None of the values below was calculated or measured; each is a machine-learned estimate of what the named method would yield. Some random noise has been added.

When Bi(0001) on MnP-type NiGe(011) with S at a dose of 8.4e14 cm^-2 between them (remark: not checked against measurements) is treated with ML-estimated r2SCAN, the relaxed separation work is 0.2 J/m2.
Density functional theory with ML-estimated r2SCAN+rVV10 puts the relaxed separation work (lower of the values for leaving the impurity on the film or on the substrate) for an interface holding 6.0e14 H atoms per square centimetre between Sb(0001) and NiSi(011) (MnP structure) (remark: this method has passed no lab check, and failed one on pairs that react) at 0.5 J/m².
For Ni(001) deposited over Zr impurities at 6.3e14 cm⁻² on rock salt-type MgO(001) (remark: not checked against measurements), we find the ML-estimated r2SCAN film-substrate work of separation (including relaxation, with the impurity remaining on the surface where it is more stable) to be 1.03 J/m².
Result for Pd(001) on polar orthorhombic hafnia-type ZrO2(110) with 3.6 atoms/nm² of N between them (remark: not checked against measurements), ML-estimated r2SCAN level, relaxed adhesion energy (work per area to split the interface, minimized over which surface keeps the impurity): 0.77 J/m2.
